Please note that all values here are machine-learned estimates of the indicated method's results, not actual calculations or measurements. Some random noise has been added.

The ML-HSE06 overall binding energy for a complex of one vacancy and one Sn and two Ga on adjoining lattice sites in diamond cubic Si (Fd-3m) (remark: all defects neutral) is about 3.9 eV.
Method: ML-HSE06; property: incremental binding energy (separate cluster and interstitial minus the combined complex, all neutral); structure: the Pt_i defect added to the Mg4V cluster in diamond cubic Si; value: 2.4 eV.
The ML-HSE06 functional places the overall cluster binding energy (all species neutral, positive when more stable than the fully separated parts) for a vacancy decorated with one Sn and one N on adjacent substitutional sites in diamond-cubic germanium at about 1.87 eV.
Modelling a single C4V defect in diamond cubic silicon after capturing the cobalt interstitial with ML-HSE06, one finds that the sequential binding energy (energy with which the preformed neutral cluster holds one further neutral interstitial) is 1.4 eV.
Note on F on Si's site next to interstitial S in zinc-blende SiGe (F-43m, an ordered alloy): pair binding energy (neutral defects, energy cost of separating the pair) with ML-HSE06 is about 2.9 eV.
Based on ML-HSE06, the stepwise interstitial binding energy for a single copper interstitial trapped by the vacancy-dopant cluster Te2V in diamond-cubic Ge (Fd-3m, #227) (remark: all defects neutral) is estimated at 2.21 eV.
The ML-HSE06 pairing energy for neutral defects (positive = bound) for Nb on Ge's site next to interstitial Mn in diamond-cubic Ge (Fd-3m) is 1.43 eV.
Checked the ML-HSE06 binding energy (positive if they attract) (between neutral defects) for the complex formed by a Na-on-Ge substitution and Ru at an interstitial site (Na(Ge)–Ru(i)) in zinc-blende Si0.5Ge0.5 (an ordered alloy) and got 3.1 eV.
System: the complex formed when an interstitial titanium atom joins a single TeV defect in diamond-cubic Ge (Fd-3m); functional: ML-HSE06; neutral-interstitial binding energy: 2.7 eV.
Density functional theory with ML-HSE06 puts the interstitial trapping energy for the dopant-decorated vacancy Bi4V in diamond cubic Si (Fd-3m) with a single fluorine interstitial attached (remark: all defects neutral) at 0.30 eV.
Within ML-HSE06, the pairing energy for neutral defects (positive if bound) for a complex of Li substituting for Si and the Nb interstitial in zinc-blende Si0.5Ge0.5 (chemically ordered alloy) comes to 2.42 eV.
Estimated binding energy (positive if they attract) (between neutral defects) for interstitial F next to interstitial S in zinc-blende SiGe (F-43m, an ordered alloy) (ML-HSE06): 1.41 eV.
The pair binding energy (neutral pair from neutral constituents, energy released on pairing) for the lithium–nitrogen complex (Li_{i}–N_{i}) in Si, according to ML-HSE06, is about 1.5 eV.
Within the ML-HSE06 approximation, the Eb (neutral defects, positive = bound) for a complex of Bi at a substitutional site and a Pt interstitial in α-germanium takes the value about 0.5 eV.
